Machine-learning estimates for possibly hypothetical materials (not simulated directly).

| formula | symmetry | theory | K [GPa] |
|---|---|---|---|
| AlO6Sm3 | Cmc21 | ML-r2SCAN+U | 140 |